# Output of a DFT surrogate for materials that may not exist

ML-r²SCAN run on NbV3Te8Pt (C2/m) finished: Drude plasma energy ħΩ_p = 1.51 eV
ML-HSE run on CaAl12ZnSeO23 (Pnma, no. 62) finished: predicted VBM–CBM gap = 4.54 eV
ML-DD-RSH-CAM run on rubidium palladium selenide (Rb2Pd3Se4) (Fddd, no. 70), point defect Al_Se (remark: further charges may be stable) finished: (0/−) charge transition level above the VBM = 1.32 eV
ML-r²SCAN with hybrid band edges run on interface between a-Zr0.9In0.1O1.95 and 4H-SiC (remark: a learned potential made the glass; this method failed a lab check) finished: CBO (Zr0.9In0.1O1.95 relative to 4H-SiC) = 0.10 eV
ML-r²SCAN+rVV10 with HSE06 band edges run on Rh(111) on LiYF4(101) (scheelite structure) finished: Schottky barrier Φn = 4.65 eV
ML-r²SCAN+U+rVV10 run on GeWTeO6 (Cc, no. 9) finished: effective mass of electrons = 1.79 m_0
ML-r²SCAN with hybrid band edges run on amorphous Ca0.5P0.5O1.5N0.17 on GaP (remark: a learned potential made the glass; this method failed a lab check) finished: CBO (Ca0.5P0.5O1.5N0.17 relative to GaP) = 2.72 eV
ML-r²SCAN+rVV10 with HSE06 band edges run on I4/mcm Ba3TiS5(001) on Pm-3m Ca3BiN(100) finished: valence band discontinuity ΔEv (positive if higher in Ba3TiS5) = -1.97 eV
ML-r²SCAN run on a-ZrO2 with a crystalline Ru3W metal gate, with 7 interfacial O atoms per nm² (remark: a learned potential made the glass) finished: unrelaxed Wad = 2.15 J/m2
ML-r²SCAN run on melt-quenched amorphous Al2O3-La2O3-SiO2-Ta2O5 (34.7 mol% SiO2, 19 mol% La2O3 and 10.7 mol% Ta2O5, balance Al2O3) (remark: a learned potential made the glass) finished: predicted bandgap with tail states = 4.20 eV
ML-r²SCAN+rVV10 run on Pm-3m KMnF3(111) on C2/c Ba2ZnO3(010) (remark: this method failed a lab check) finished: work of separation W_sep = 0.92 J/m2
ML-r²SCAN run on a-HfO2 with a Tl3Al metal gate (remark: a learned potential made the glass) finished: unrelaxed Wad = 0.80 J/m2
ML-HSE run on barium hafnium oxide (Ba2Hf7O16) (R-3, no. 148) finished: high-frequency dielectric constant = 4.10
an ML model of a learned potential run on melt-quenched amorphous La2O3-TeO2-Al2O3 (26.7 mol% La2O3 and 21.5 mol% Al2O3, balance TeO2) finished: density = 4.92 g cm⁻³
ML-r²SCAN run on Sc5Si3 contact on Si(001), with interfacial Ba finished: interfacial energy per unit area (γ_int) = 0.81 J/m2
ML-HSE06 + SOC run on Cd0.625Hg0.375Se/In0.9375Al0.0625As0.75Sb0.25 heterojunction on In0.125Al0.875Sb(110) (remark: this method failed a lab check) finished: valence band discontinuity ΔEv (positive if higher in Hg0.375Cd0.625Se) = -0.67 eV